Estimated by a model fitted to DFT

Compound & Theory & Remark & Work of separation [J/m²] \\
\hline
HgPo(100) covered by TbZn(110) & ML-r²SCAN+rVV10 & - & 1.88 \\
BaBr2(001) covered by Ag(111) & ML-r²SCAN+rVV10 & this method failed a lab check: work of separation & 0.49 \\
MgO2H2(0001) covered by La2O2S(0001) & ML-r²SCAN+rVV10 & - & 0.72 \\
Cs(110) covered by NbP(101) & ML-r²SCAN+rVV10 & - & 1.34 \\
ZrMo2(110) covered by V5Si3(110) & ML-r²SCAN+rVV10 & - & 4.83 \\
NdSe(100) covered by TaGe2(0001) & ML-r²SCAN+rVV10 & - & 1.8 \\
YSe(100) covered by TaO2(110) & ML-r²SCAN+rVV10 & - & 1.41 \\
Fm-3m Au(100) on Fm-3m Fe3Al(110) & ML-r²SCAN+rVV10 & - & 3.61 \\
CuAu(101) on Ta-terminated tungsten carbide-structured TaN(0001) & ML-r²SCAN+rVV10 & this method has passed no lab check, and failed one on pairs that react & 4.3 \\
R-3m RbLuSe2(0001) on Fm-3m K2SnCl6(111) & ML-r²SCAN+rVV10 & - & 0.3 \\
Ti2O(01-11) covered by LaRh2(100) & ML-r²SCAN+rVV10 & - & 3.75 \\
TbHg(110) covered by V3B4(001) & ML-r²SCAN+rVV10 & - & 3.23 \\
In(101) on B-terminated ZrB2(0001) & ML-r²SCAN+rVV10 & this method has passed no lab check, and failed one on pairs that react & 2.45 \\
Cs2PtCl6(100) covered by MnGa(001) & ML-r²SCAN+rVV10 & this method failed a lab check: work of separation & 0.46 \\
Im-3m K(110) on Pm-3m TmTl(100) & ML-r²SCAN+rVV10 & - & 0.97 \\
Pt(100) covered by tetragonal YSi2(101) & ML-r²SCAN+rVV10 & - & 4.76 \\
MnAs(10-10) covered by Nb(110) & ML-r²SCAN+rVV10 & - & 2.85 \\
P-6m2 WC(10-11) on Pnma CuSbS2(001) & ML-r²SCAN+rVV10 & this method failed a lab check: work of separation & 2.25 \\
MnTe(10-10) covered by Ti2AlN(0001) & ML-r²SCAN+rVV10 & this method failed a lab check: work of separation & 2.29 \\
AgAlTe2(101) covered by Mg2Sn(110) & ML-r²SCAN+rVV10 & - & 0.8 \\
CaSe(100) covered by AlO2H(100) & ML-r²SCAN+rVV10 & - & 0.65 \\
AgCuS(010) covered by ZnAl2Se4(001) & ML-r²SCAN+rVV10 & - & 1.12 \\
Ta(110) covered by CoSi(100) & ML-r²SCAN+rVV10 & - & 4.53 \\
I4/m Nb5Te4(110) on P6/mmm MgB2(10-10) & ML-r²SCAN+rVV10 & - & 1.58 \\